Neither calculated nor measured, every value below is a machine-learned model's estimate of what the named method would find. Some random noise has been added.

With the ML-predicted DFT-r2SCAN functional, the relaxed work of separation (cost per unit area of detaching the film, with the impurity on the more favourable face) for an interface holding carbon at a coverage of 0.50 ML between Bi(0001) and Sc2O3(110) (remark: not checked against measurements) works out to 0.33 J m⁻².
The best-site segregation energy that ML-predicted DFT-r2SCAN assigns to an extra copper atom between lattice sites placed at the Lu3Si5-on-Si(111) interface (remark: an idealized interface) is -0.7 eV.
Property: relaxed separation energy per unit area; system: an interface holding an amount of carbon equivalent to 1.09 ML between In(101) and ZrSi2(001) (remark: this method has passed no lab check, and failed one on pairs that react); ML-predicted r²SCAN+rVV10 value: about 0.5 J m⁻².
Entry for Mg(0001) on Ti2N(111) with an amount of zirconium equivalent to 1 ML trapped beneath the film (remark: not checked against measurements): ML-predicted DFT-r2SCAN relaxed work of adhesion = 2.2 J m⁻².
Method: ML-predicted DFT-HSE06; property: total binding energy (neutral cluster relative to all its separate neutral parts, positive if bound); structure: a vacancy with one Bi and one Ge on neighbouring lattice sites in diamond cubic Si (Fd-3m, cubic); value: 2.4 eV.
For substitutional tin at the Si(001) face beneath a layer of Sc3Si5 (AlB2 type with ordered vacancies) (remark: an idealized interface), the segregation energy (energy change on moving the dopant from inside the semiconductor to its most stable interface site) at the ML-predicted DFT-r2SCAN level of theory is about -0.1 eV.
